# Neural-network predictions for possibly hypothetical materials

Formula & Space group & Case & Functional & Remark & Result \\
\hline
a-B$_{0.8}$P$_{0.2}$O$_{1.7}$ on top of GaN & - & - & ML-r²SCAN with hybrid band edges & a learned potential made the glass; this method failed a lab check & electron barrier 4.8 eV \\
rhombohedral Ta$_4$GeC$_3$ & R$\bar{3}$m & (10$\bar{1}$1) surface & ML-r2SCAN & - & surface energy 2.1 J/m2 \\